- In2SnO (space group R-3m): ML-r²SCAN+rVV10 electrical resistivity times electron mean free path (ρ·λ) for transport along the best axis 13.6 ×10⁻¹⁶ Ω m²
- PAl2Si (space group Amm2): ML-r²SCAN electrical resistivity times electron mean free path (ρ·λ) for transport along the best axis 11.9 ×10⁻¹⁶ Ω m²
- Ti4AgC2Sb (space group P-6m2): ML-r²SCAN electrical resistivity times electron mean free path (ρ·λ) for transport along the best axis 12.3 ×10⁻¹⁶ Ω m²
- Y3Th9Mg6Si4Ni3 (space group R3m): ML-r²SCAN electrical resistivity times electron mean free path (ρ·λ) for transport along the best axis 28.6 ×10⁻¹⁶ Ω m²
- MnPdAl2 (space group P4/mmm): ML-r²SCAN electrical resistivity times electron mean free path (ρ·λ) for transport along the best axis 9.7 ×10⁻¹⁶ Ω m²
- Ag3Pt2Ge (space group Cmmm): ML-r²SCAN electrical resistivity times electron mean free path (ρ·λ) for transport along the best axis 10.6 ×10⁻¹⁶ Ω m²
- SCo4Zn3 (space group R-3m): ML-r²SCAN electrical resistivity times electron mean free path (ρ·λ) for transport along the best axis 17.2 ×10⁻¹⁶ Ω m²
- Ni13Ru2 (space group P-1): ML-r²SCAN electrical resistivity times electron mean free path (ρ·λ) for transport along the best axis 9.7 ×10⁻¹⁶ Ω m²